Rough figures, taken from calculations and perturbed at random.

Density functional theory with approximate HSE puts the trap level Et − Ev (1-/2-) for a boron-for-gallium substitution next to a gallium-site vacancy in GaAs (remark: B_Ga–v_Ga can rearrange into a lower defect) at about 0.21 eV.
For reference, the approximate r²SCAN trap level Et − Ev (1+/0) for B on N's site next to a vacancy of N in h-BN (P63/mmc) is 0.78 eV.
Estimated trap level Et − Ev (1-/2-) for F on O's site next to interstitial O in cubic Y2O3 (Ia-3) (remark: F_O–O_i(-1) has rearranged away from the named sites; F_O–O_i(-2) has rearranged away from the named sites; at or just beyond a band edge in HSE06) (approximate HSE): about 5.49 eV.
What does approximate r²SCAN give for the trap level Et − Ev (1-/2-) of a sulfur-site vacancy in zinc-blende ZnS (F-43m)? 2.36 eV.
In approximate r²SCAN, the trap level Et − Ev (0/3-) associated with N on O's site next to a vacancy of La in hexagonal La2O3 (P-3m1) (remark: the host may rearrange around N_O–v_La(0)) is about 2.5 eV.
Approximate PBE0 puts the trap level Et − Ev (0/2-) for a silicon-for-zirconium substitution next to a silicon-for-zirconium substitution in m-ZrO2 (remark: some electrons of Si_Zr–Si_Zr(-2) may be the host's own) at about 5.00 eV.
Approximate r²SCAN predicts the trap level Et − Ev (2+/0) for a hafnium-for-yttrium substitution next to a hydrogen interstitial defect in C-type Y2O3 to be about 2.26 eV.
The table lists the approximate PBE0 trap level Et − Ev (0/1-) for a boron-for-magnesium substitution in MgO as about 6.4 eV.
The approximate PBE0 trap level Et − Ev (1+/0) for a zinc-for-indium substitution next to a hydrogen interstitial defect in bixbyite In2O3 (Ia-3) is 0.76 eV.
Note that the approximate HSE trap level Et − Ev (1-/2-) for C on Si's site next to a vacancy of Si in diamond cubic Si (Fd-3m) is 1.16 eV.
If you need the trap level Et − Ev (1+/0) for F on O's site next to Sr on La's site in rhombohedral LaAlO3 (R-3c), approximate PBE0 gives about 0.42 eV.
Approximate PBE0 puts the trap level Et − Ev (3+/1+) for Ge on Si's site next to S on O's site in α-quartz SiO2 (P3221) (remark: Ge_Si–S_O(+3) may not be converged; the host may rearrange around Ge_Si–S_O(+3)) at about 1.15 eV.
Property: trap level Et − Ev (1+/0); system: a gallium-for-silicon substitution next to an oxygen interstitial defect in 4H-SiC; approximate r²SCAN value: about 0.76 eV.
Estimated trap level Et − Ev (1+/0) for a lutetium-for-hafnium substitution next to a niobium-for-hafnium substitution in monoclinic HfO2 (approximate PBE0): 0.70 eV.
